Approximate values: calculated results with some random noise added.

For B on Al's site next to interstitial N in wurtzite AlN (P63mc) (remark: the host may rearrange around B_Al–N_i(-3); B_Al–N_i(-3) may not be converged), the metastable (3−/2−) triple acceptor level below the conduction band expected from approximate HSE06 is about 1.9 eV.
Our approximate HSE06 estimate of the metastable (+/2+) double donor level below the conduction band for H_i-V_P in zinc blende GaP (remark: v_P–H_i can rearrange into a lower defect) is about 0.7 eV.
We report the approximate HSE06 metastable (3+/4+) transition level below the conduction band for Si_Hf-C_O in HfZrO4 (Pc, No. 7, atomically ordered alloy) as 2.26 eV.
Approximate HSE06 predicts the metastable (2−/−) double acceptor level below the conduction band for F_i-La_Zr in baddeleyite (ZrO2) to be 3.98 eV.
Note that the approximate HSE06 metastable (3+/4+) transition level below the conduction band for Ge on Ga's site next to N on O's site in β-Ga2O3 (C2/m) (remark: the host may rearrange around Ge_Ga–N_O(+3)) is 4.0 eV.
The metastable (−/0) acceptor level below the conduction band for V_O-Ga_Ge in rutile GeO2 (P42/mnm, No. 136), according to approximate HSE06, is 1.2 eV.
For N on O's site next to Y on Hf's site in HfSiO4 (I41/amd), the metastable (2+/3+) triple donor level below the conduction band at the approximate HSE06 level of theory is about 5.87 eV.
For Si_Zr-Ca_Zr in monoclinic ZrO2 (P21/c, No. 14), the metastable (2−/−) double acceptor level below the conduction band expected from approximate HSE06 is about 4.50 eV.
Density functional theory with approximate HSE06 puts the metastable (3+/4+) transition level below the conduction band for C on O's site next to Ti on Hf's site in monoclinic HfO2 (P21/c) at about 3.46 eV.
In approximate HSE06, the metastable (−/0) acceptor level below the conduction band associated with N_Ge-Al_Ge in diamond-cubic Ge is about -0.01 eV.
